Estimated by a model fitted to DFT

compound, theory, remark, work of interfacial separation [J/m2]
TiS₂(0001) with a K₂Te(111) overlayer, estimated r2SCAN+rVV10, -, 0.37
La₂Zr₂O₇(110) with a RbDyO₂(101̄4) overlayer, estimated r2SCAN+rVV10, -, 0.91
cubic SrZrO₃(100) with an YAg(100) overlayer, estimated r2SCAN+rVV10, this method failed a lab check: work of separation, 2.09
MgAs₄(101) with a ZrNi₃(101̄0) overlayer, estimated r2SCAN+rVV10, this method failed a lab check: work of separation, 2.22
Pm-3m SrHg(100) on P63/mmc Ti(0001), estimated r2SCAN+rVV10, -, 2.47
SrCl₂(110) with a NbAu₂(112̄0) overlayer, estimated r2SCAN+rVV10, this method failed a lab check: work of separation, 0.9
HfS₂(0001) with a HfGe₂(010) overlayer, estimated r2SCAN+rVV10, this method failed a lab check: work of separation, 0.98
I4/mmm TiH2(101) on Cmcm TiSi2(001), estimated r2SCAN+rVV10, -, 2.39
Pm-3m ZrRh3(110) on P63/mmc Ti2AlN(0001), estimated r2SCAN+rVV10, -, 5.44
P42/mnm RuO2(110) on I-4m2 KGa3(112), estimated r2SCAN+rVV10, this method failed a lab check: work of separation, 2.08
Sc₃InN(110) with a NbAs(101) overlayer, estimated r2SCAN+rVV10, -, 2.69
LaTaO₄(001) with an Ir(110) overlayer, estimated r2SCAN+rVV10, this method failed a lab check: work of separation, 1.71
P4/mmm TiAlN2(001) [rock salt (100)] on Pnma YF3(010), estimated r2SCAN+rVV10, this method failed a lab check: work of separation, 0.98
P-421c Pd4S(100) on Fm-3m Pt(110), estimated r2SCAN+rVV10, -, 3.57
AlInAs₂(100) [zincblende (110)] with a Na₂Te(110) overlayer, estimated r2SCAN+rVV10, -, 0.54
KNdS₂(0001) with a Ru(0001) overlayer, estimated r2SCAN+rVV10, this method failed a lab check: work of separation, 0.51
SrZn₂P₂(101̄1) with a Ti₃AlC₂(0001) overlayer, estimated r2SCAN+rVV10, this method failed a lab check: work of separation, 2.21
Im-3m W(110) on P63/m Nb3Se4(10-10), estimated r2SCAN+rVV10, -, 2.14
Ni₃P(110) with a ScB₂(101̄1) overlayer, estimated r2SCAN+rVV10, -, 3
Pnma Ni2Ge(100) on I4/mmm In(110), estimated r2SCAN+rVV10, -, 2.03
BP(111)A with a TaTe₂(201̄) overlayer, estimated r2SCAN+rVV10, this method failed a lab check: work of separation, 0.57
R-3m Pt3Te4(0001) on P63/mmc NiSb(10-10), estimated r2SCAN+rVV10, -, 0.55
CoPt(001) with an Ir₂Si(100) overlayer, estimated r2SCAN+rVV10, -, 5.03
ZrCl₂(0001) with a Ca(111) overlayer, estimated r2SCAN+rVV10, this method failed a lab check: work of separation, 0.33